Estimates, from a fitted model

# ML-estimated modulus of rigidity [GPa]; ML-estimated bulk modulus K [gigapascals]; ML-estimated total thermal conductivity [W/mK]; ML-estimated enthalpy of formation from the elements [eV/atom]; ML-estimated melting point [kelvins]
K6Ni2O5 is 12.8, 36.2, 1.62, -1.40, 1100
V0.9Fe0.1 is 59, 177, 27.1, -0.07, 1900
Ti0.87Zr0.13 [P63/mmc] is 42.1, 100, 16.4, -0.04, 1700
tetragonal ZnSb2 [No. 92] is 23.0, 43.3, 3.80, -0.12, 780
HfTi2 is 44.4, 103, 17.8, -0.03, 1900
Ta0.99Cu0.01Bi is 41.0, 85, 5.8, 0.02, 1500
Na0.94Ti0.55Ni0.45O2 is 63, 114, 3.49, -2.38, 1600
ScVFe2P2 is 93, 159, 5.9, -0.93, 1800
Ga0.95Al0.05N is 115, 201, 48.3, -0.77, 2200
PrHo3Ni2GeS10 is 37.1, 77, 1.07, -1.57, 1500
Zr1.36Ni2Sn1.64 is 67, 136, 11.8, -0.63, 1600
ZrGaCu2 is 54, 128, 33.7, -0.41, 1400
TaC0.9306Br0.0594 is 179, 309, 27.5, -0.72, 3600
cubic Fe0.96Mn0.04 [No. 229] is 80, 157, 53, 0.02, 1700
NbMoFe is 88, 235, 14.7, -0.08, 1900
Li0.08Cd0.92O is 41.8, 134, 4.84, -1.37, 1500
NaY(NH2)4 is 16.3, 28.0, 2.32, -0.52, 670
Rh2C is 84, 247, 19.2, 0.02, 1600
Ba6O is 4.82, 9.5, 1.30, -0.74, 890
RbAg(CB)2 is 44.8, 68, 9.0, 0.02, 1300
LuPt2C2 is 52, 189, 14.7, -0.37, 1900
LiSe5SiTa is 16.2, 26.8, 1.23, -0.84, 1100
Ta2AgN is 87, 224, 20.1, -0.50, 2000
Hf8In2Si6VB2 is 98, 150, 12.8, -0.75, 2200